Provenance: each value below was estimated by a machine-learned model emulating the named method, and none was calculated or measured. Some random noise has been added.

We consider a single Hf interstitial as a nearest neighbour of O substituting for C in 4H-SiC, for which the surrogate HSE06 pair dissociation energy (energy needed to split the neutral pair into isolated neutral defects) is 2.0 eV.
In the surrogate HSE06 description of substitutional Cl on the As site and Cr occupying one Al site on neighbouring sites in AlAs, the binding energy (drop in energy from two distant neutral defects to one neutral pair) is 0.11 eV.
Method: surrogate HSE06; property: defect-pair binding energy (all species neutral, positive for attraction); structure: Cl on the O sublattice immediately neighbouring one Te atom in place of a host O atom in Si2N2O (Cmc21); value: about -0.12 eV.
For the binding energy (separated minus paired, all defects neutral) for substitutional C on the Ti site as a nearest neighbour of substitutional Y on the Ti site in rutile TiO2, the surrogate HSE06 value is 0.9 eV.
Next is the Ag_W substitutional defect next to substitutional Cl on the S site in bulk 2H-WS2, where surrogate HSE06 puts the binding energy (cost of moving the two defects far apart, all species neutral) at about 1.98 eV.
The short answer is that the surrogate HSE06 neutral complex binding energy for a defect pair in GaAs (F-43m) with H at a site normally held by As next to interstitial Fe is 2.6 eV.
This section concerns an extra Cu atom between lattice sites and one Te atom in place of a host O atom in adjacent positions in the Y2O3 (Ia-3) lattice, whose neutral-pair binding energy in surrogate HSE06 is about 0.7 eV.
Next is one S atom in an interstitial position immediately neighbouring substitutional F on the O site in Si2N2O (Cmc21) (remark: all defects neutral), where surrogate HSE06 puts the pair binding energy at about 4.47 eV.
When a complex of substitutional Sb on the Si site and an extra Cr atom between lattice sites at nearest-neighbour separation in ZrSiO4 (remark: all defects neutral) is treated with surrogate HSE06, the defect-defect binding energy is 0.81 eV.
